## Y2MnSnO6 (space group C2/m)
ML-r2SCAN+U results
m_e*: 0.49 m_0

## LiY27B53 (space group P-6m2)
ML-r2SCAN meta-GGA results
bulk elastic modulus: 150 GPa

## β-Al1.25In0.5Ga0.25O3/β-Al0.75In0.5Ga0.75O3 heterojunction, (−201) orientation, at the in-plane lattice constant of β-Al1.5Ga0.5O3
an ML model of a dielectric-dependent hybrid+SOC results
remark: this method failed a lab check
valence-band edge of β-Al1.25In0.5Ga0.25O3 above that of β-Al0.75In0.5Ga0.75O3: -0.19 eV

## GaGeTe glass (atomic ratio Ga:Ge:Te = 16:11:73)
ML-r2SCAN+rVV10 results
remark: a learned potential made the glass
material density: 5.43 g/cm^3